Estimates, from a fitted model

Table. ML-estimated static dielectric constant.
Al1 Cd3 H12 Pr1, 13.7
Ti0.245Gd0.005Zr0.25Hf0.25Sn0.25O2 (Pbcn), 26.6
Ba0.001NbV0.006Cu0.006BiO4.022, 52
Eu1 O3 P1, 8.3
Ge3 O9 Sn1 Sr1, 8.7
Li0.75Co0.4Ni0.6O2, 12.7
B2 Gd1 Na3 Se6, 11.1
Cs0.05Ti0.0194Ni0.93Ge0.0006O, 10.8
Er1 O6 Ta1 Zr1, 24.4
PrNi3P4H5O17, 7.3
MnNiO2, 15.2
Li1 Mo1 Na1 O4, 6.1
Ba2Mg0.94Sr0.06WO6, 18.5
SO (sulfur monoxide) (Fm-3m), 5.6
Cu0.7Fe2Mn0.3O4 (Fd-3m), 18.0
Be3As2 (beryllium arsenide), 13.0
Bi2 Br9 K3, 13.1
Mg1 Nb2 S6, 27.4
PbTi0.52Sn0.48O3, 799
Ba1.95Mn0.05YbNbCe0.018O6.04, 36.0
Hf3 O8 Pb1, 20.1
Lu0.02Sc0.98V2AgO7 (C2), 13.2
Bi3 C1 O9 Rb3 Zn1, 16.4
Ca2CoSi2S7, 10.6